{"compound": "RbBSe3", "space_group": "#14", "system": "H interstitial", "method": "ML-DD-RSH-CAM", "remark": "further charges may be stable", "transition level above valence band (0/-1) [eV]": 1.39}
{"compound": "Pm-3m ScAl3(100) on Immm Rb2PtS2(011)", "method": "ML-r2SCAN+rVV10 with HSE06 band edges", "remark": "this method failed a lab check", "electron barrier [eV]": 0.58}
{"compound": "Cs3Sn4P4 (cesium tin phosphide)", "space_group": "#139", "method": "ML-r2SCAN+rVV10", "estimated band gap [eV]": 0.00}
{"compound": "Y2GeO5", "space_group": "C2/c", "method": "ML-HSE06", "remark": "without LO-TO splitting", "highest zone-center phonon [cm-1]": 843}
{"compound": "SrSnGe3O9", "space_group": "P-6c2", "method": "ML-HSE06", "electronic permittivity": 2.91}
{"compound": "Ba-Sr-Al compound BaSr2Al5", "space_group": "#194", "method": "ML-r²SCAN", "estimated band gap [eV]": 0.00}
{"compound": "Li-Cr-Ag compound Li3CrAg6", "space_group": "#11", "system": "(101) surface plane", "method": "ML-r²SCAN", "work function [eV]": 3.51}
{"compound": "Mg4Pt15As (magnesium platinum arsenide)", "space_group": "#123", "system": "Mg_As + As_Mg antisite pair, charge: 0", "method": "ML-r²SCAN", "energy to exchange two nearby atoms [eV]": -0.19}
{"compound": "Cu2PTe3", "space_group": "#44", "method": "ML-r2SCAN+rVV10", "formation energy [eV/atom]": 0.03}
{"compound": "Mg5Ti3Sn2Te2S", "space_group": "#65", "method": "ML-HSE06", "estimated band gap [eV]": 0.00}
{"compound": "Fm-3m KF(100) on P-3m1 CaMg2Sb2(0001)", "method": "ML-r2SCAN+rVV10 with HSE06 band edges", "valence offset (film less substrate) [eV]": -6.61}
{"compound": "Cd2BeO3 (cadmium beryllium oxide)", "space_group": "#113", "method": "ML-r²SCAN", "hole mass [m_e]": 1.70}
{"compound": "Sr4GaSi3", "space_group": "Pmm2", "system": "(001) surface", "method": "ML-r²SCAN", "surface energy [J/m2]": 0.42}
{"compound": "Hf6UO2", "space_group": "P-62m", "method": "ML-r²SCAN", "resistivity at 300 K [μΩ cm]": 93}
{"compound": "Na2O2", "space_group": "P-6", "method": "ML-HSE06, on the structure from r2SCAN", "electronic permittivity in HSE06": 2.33}
{"compound": "amorphous SiO2/HfO2 with an oxide layer of 50% Be and 50% Yb", "method": "ML-r²SCAN", "remark": "a learned potential made the glass; this method failed a lab check; the HfO2 is largely crystalline", "threshold shift [V]": -0.139}